Rough figures, taken from calculations and perturbed at random

approximate HSE06 run on m-HfO2, Zr substituting for Hf next to a vacancy on the Hf sublattice (remark: the host may rearrange around Zr_Hf–v_Hf(+1); a lower state of Zr_Hf–v_Hf(+1) may be missing; the host may rearrange around Zr_Hf–v_Hf(0)) finished: position of the +1/0 level above the VBM = 0.67 eV